Machine-learning estimates, not calculations

When a cubic ZrB12 (111)/cubic SiC2N4 (111) stack is calculated with ML-predicted r2SCAN+rVV10 (remark: this method failed a lab check: work of separation), the work per unit area to separate the interface into two free surfaces is 1.36 J m⁻². When a PbFCl-type BaHCl (001)/cubic CuI (100) stack is calculated with ML-predicted r2SCAN+rVV10, the work per unit area to separate the interface into two free surfaces is 0.35 J m⁻². When Pm-3m YbIn(110) on P42/mnm MgF2(110) is calculated with ML-predicted r2SCAN+rVV10 (remark: this method failed a lab check: work of separation), the work per unit area to separate the interface into two free surfaces is 0.91 J m⁻². We ran ML-predicted r2SCAN+rVV10 on a Cr (110) coating on ilmenite-structured ZnTiO3 (10−14) (remark: this method failed a lab check: a work of adhesion's change between two substrates) and found that its reversible work per unit area to separate the interface into two free surfaces is 2.25 J m⁻². When Im-3m Nb(111) on R-3 CaSnO3(01-12) is calculated with ML-predicted r2SCAN+rVV10 (remark: this method failed a lab check: work of separation), the work per unit area to separate the interface into two free surfaces is 2.69 J m⁻². We ran ML-predicted r2SCAN+rVV10 on a cubic CoAl (110)/monoclinic Ti8Se3 (001) stack and found that its work per unit area to separate the interface into two free surfaces is 3.05 J m⁻². We ran ML-predicted r2SCAN+rVV10 on Pnma SrSnO3(001) on Pn-3m Cu2O(110) and found that its work per unit area to separate the interface into two free surfaces is 1.51 J m⁻². When a hexagonal Sr (0001)/α2-Ti3Al (0001) stack is calculated with ML-predicted r2SCAN+rVV10, the work per unit area to separate the interface into two free surfaces is 1.89 J m⁻². When a CrB-type NiB (010)/cubic ZrMo2 (100) stack is calculated with ML-predicted r2SCAN+rVV10, the work per unit area to separate the interface into two free surfaces is 4.04 J m⁻². We ran ML-predicted r2SCAN+rVV10 on a tetragonal Nb4O5 (100)/trigonal MgBr2 (0001) stack (remark: this method failed a lab check: work of separation) and found that its work per unit area to separate the interface into two free surfaces is 0.54 J m⁻². We ran ML-predicted r2SCAN+rVV10 on a CoAl (110) coating on rock salt-structured VC (001) (remark: this method has passed no lab check, and failed one on pairs that react) and found that its reversible work per unit area to separate the interface into two free surfaces is 2.79 J m⁻². When V(110) on LiF(001) (rock salt structure) is calculated with ML-predicted r2SCAN+rVV10 (remark: this method failed a lab check: a work of adhesion's change between two substrates), the reversible work per unit area to separate the interface into two free surfaces is 0.34 J m⁻².